We used a machine-learned model to estimate what the named method would give for every value below; these are not calculations or measurements. Some random noise has been added.

The short answer is that the ML-estimated HSE06 interstitial-to-cluster binding energy for a vacant site bordered by two Be in substitutional positions in diamond-cubic Ge (Fd-3m) after capturing one Pd atom in an interstitial position (remark: all defects neutral) is 3.22 eV.
Within the ML-estimated r²SCAN approximation, the interfacial segregation energy for Se occupying one Si site at the interface of SiGe(110) with an overlayer of nickel monosilicide (remark: an idealized interface) takes the value about -1.1 eV.
If you need the binding energy Eb for neutral pair from neutral constituents (positive if bound) for a complex of a platinum substitutional and an interstitial ruthenium atom in diamond-cubic Ge, ML-estimated HSE06 gives 1.7 eV.
Question: For Mg on a host lattice site placed at the Y5Ge3-on-germanium(111) interface (remark: an idealized interface), what is the segregation energy (negative when the best interface site is more stable than a site inside the semiconductor) in ML-estimated r²SCAN? Answer: about -1.46 eV.
For the binding energy of the complex (> 0 is attractive) for neutral pair from neutral constituents for a nearest-neighbor Zr_i–Cl_As pair in CuAu-I ordered In0.5Ga0.5As (compositionally ordered alloy), the ML-estimated HSE06 value is 0.39 eV.
Note that the ML-estimated HSE06 E_bind (positive means attraction) for neutral defects for interstitial Hf next to interstitial Ni in HfO2 (Pca21) is about 0.5 eV.
The ML-estimated r2SCAN+rVV10 functional places the separation energy per unit area (after relaxation, impurity kept on the side that minimizes the energy) for copper(111) deposited over a sheet density of 6.3e14 H atoms per cm² on MoSi-terminated trimolybdenum silicide (001) (remark: this method has passed no lab check, and failed one on pairs that react) at 2.7 J/m^2.
Evaluating the total binding energy (fully separated minus clustered, neutral charge states throughout) for a cluster of one Mg and one Zn substituted next to a vacancy in elemental silicon with ML-estimated HSE06 gives about 4.3 eV.
Estimated complex binding energy for neutral defects (positive if bound) for the V_{Ge}–Hfᵢ center in diamond-cubic germanium (Fd3̄m) (ML-estimated HSE06): 2.65 eV.
